Surrogate-model predictions

With ML-estimated r2SCAN+rVV10, we obtain for rhombohedral KDyS₂(101̄4) on a matlockite-type PbBrF(001) substrate a work of separation of 0.5 J/m2.

With ML-estimated r2SCAN+rVV10, we obtain for fcc Au(100) on a perovskite SrBiO₃(010) substrate (remark: this method failed a lab check: work of separation) a work of separation of 1.25 J/m2.

With ML-estimated r2SCAN+rVV10, we obtain for orthorhombic BaSiO₃(001) on an anti-Ruddlesden–Popper Ca₄Bi₂O(001) substrate a work of separation of 0.56 J/m2.

Calculations on a Sb(0001) coating on B-terminated YB₂(0001) with ML-estimated r2SCAN+rVV10 (remark: this method has passed no lab check, and failed one on pairs that react) yield a work of separation of 1.53 J/m2.

Calculations on tetragonal Hf₅Te₄(100) on a zinc-blende ZnTe(110) substrate with ML-estimated r2SCAN+rVV10 (remark: this method failed a lab check: work of separation) yield a work of separation of 0.3 J/m2.

Calculations on cubic SrTiO₃(110) on a cubic RbCaF₃(110) substrate with ML-estimated r2SCAN+rVV10 yield a work of separation of 1.15 J/m2.

Calculations on cubic Fe(110) on a MAX-phase Ti₂AlN(0001) substrate with ML-estimated r2SCAN+rVV10 yield a work of separation of 5.12 J/m2.

With ML-estimated r2SCAN+rVV10, we obtain for tetragonal KN₃(112) on an orthorhombic Pb₂OClF(010) substrate a work of separation of 0.29 J/m2.

With ML-estimated r2SCAN+rVV10, we obtain for a Ca(001) coating on quartz-type SiO₂(0001) (remark: this method failed a lab check: a work of adhesion's change between two substrates) a work of separation of 0.3 J/m2.

Calculations on tetragonal ZrH₂(112) on a cubic Ge(110) substrate with ML-estimated r2SCAN+rVV10 (remark: this method failed a lab check: work of separation) yield a work of separation of 2.08 J/m2.

Calculations on a La(111) coating on CaCO₃(101̄4) with ML-estimated r2SCAN+rVV10 (remark: this method failed a lab check: a work of adhesion's change between two substrates) yield a work of separation of 0.84 J/m2.

Calculations on tetragonal TaTe₄(110) on a cubic LaMg(110) substrate with ML-estimated r2SCAN+rVV10 yield a work of separation of 2.02 J/m2.

With ML-estimated r2SCAN+rVV10, we obtain for cubic Cu₃Au(110) on a CsCl-type ThTe(111) substrate a work of separation of 3.1 J/m2.

Calculations on Ruddlesden-Popper Ba₂ZrS₄(001) on an orthorhombic Mg₂SiO₄(010) substrate with ML-estimated r2SCAN+rVV10 yield a work of separation of 1.29 J/m2.

With ML-estimated r2SCAN+rVV10, we obtain for cubic SrPd₂(110) on a cubic C(110) substrate (remark: this method failed a lab check: work of separation) a work of separation of 2.92 J/m2.

With ML-estimated r2SCAN+rVV10, we obtain for Fm-3m KI(110) on P42/nmc ZrO2(100) a work of separation of 0.46 J/m2.